Estimates from a network trained on simulations for real and hypothetical materials (not first-principles results).

ML-DFT-r2SCAN run on Ca2Ir2ZnAl3 [Cm] finished: plasma frequency = 4.21 eV
ML-DFT-r2SCAN run on amorphous Fe54B33Cu13 (remark: a learned potential made the glass; the modulus is about 15% above a fully relaxed glass's) finished: Young modulus = 190 GPa
ML-r²SCAN+rVV10 run on amorphous aluminum lithium silicon boron oxide (Al0.78Li0.09Si0.07B0.06O1.445) (remark: a learned potential made the glass) finished: mass density = 2.92 g/cm^3
ML-DFT-r2SCAN run on interface between CdNb and a-HfO2 (remark: a learned potential made the glass; this method failed a lab check) finished: eWF = 3.72 eV